Formula, Symmetry, Method, C11 [GPa]
tetragonal BiInSn6, "P4/mmm, tetragonal", ML-r2SCAN, 69
monoclinic Mn7Ge4, "Cm, monoclinic", ML-r2SCAN, 150
Ba6Zn18Cu2NiAs3, R-3m, ML-r2SCAN, 89
SrCa2Cu8Au4O6, I4/mmm, ML-r2SCAN, 172
trigonal Sn2Ni8Hf15Nd2Sr3, "P-3, trigonal", ML-r2SCAN, 147
cubic Mn2FrF6, "Im-3m, cubic", ML-r²SCAN+U, 132
AgSbS2, P21/m, ML-r²SCAN+rVV10, 55
tetragonal Pd7Cu3Ga9ZrLa9, "I-42d, tetragonal", ML-r2SCAN, 118
monoclinic SnLi2Se3, "Cc, monoclinic", ML-r²SCAN+rVV10, 49
rhombohedral MnTi6Ge, "R3m, rhombohedral", ML-r2SCAN, 187
hexagonal Mg5Zr, "P-62m, hexagonal", ML-r2SCAN, 88
orthorhombic PtRhYLa, "Amm2, orthorhombic", ML-r2SCAN, 126
tetragonal Zn2IrRuFe2Nb2, "P-4m2, tetragonal", ML-r2SCAN, 307
orthorhombic Co2AlSc6, "Immm, orthorhombic", ML-r2SCAN, 127
monoclinic LiRbSi10O21, "P2/c, monoclinic", ML-r²SCAN+rVV10, 96
Zr2Ti2V4Ga2Re, F-43m, ML-r2SCAN, 195
cubic BiGa15As16, "I-43m, cubic", ML-r2SCAN, 115
rhombohedral Rh6Pt2Ag2Sr9, "R-3m, rhombohedral", ML-r2SCAN, 93
tetragonal Ru2Ga3Mg, "P4/mmm, tetragonal", ML-r2SCAN, 238
monoclinic Au3PdCa3, "C2/m, monoclinic", ML-r2SCAN, 84
Th2MgNBi, P4/mmm, ML-r²SCAN+rVV10, 162
hexagonal Be2Fe3Gd, "P6/mmm, hexagonal", ML-r2SCAN, 190
Y6VO2N3, C2/m, ML-r2SCAN, 250
orthorhombic Ru7Ca2P4, "Pmn21, orthorhombic", ML-r2SCAN, 284